# Values estimated by a neural network for real and hypothetical materials

K2TiMoO6 in C2 | ML-DFT-HSE06 | estimated band gap: 4.07 eV
Ag2WTe4 in I-42m | ML-HSEsol | estimated band gap: 1.01 eV
K2SnBi2O6 in C2/m | ML-DFT-HSE06 | estimated band gap: 3.28 eV
Cs2AgLaTeS in P2/m | ML-HSE06+D3 | estimated band gap: 0.40 eV
CaMgNi4Te2O12 in I-4 | ML-DFT-HSE06 | estimated band gap: 3.45 eV
KSr3PtNa6 in R-3c | ML-DFT-HSE06 | estimated band gap: 0.00 eV
NiMnNb4O12 in C2 | ML-DFT-HSE06 | estimated band gap: 3.44 eV
KRbMg4Sc2S8 in P-1 | ML-DFT-HSE06 | estimated band gap: 3.25 eV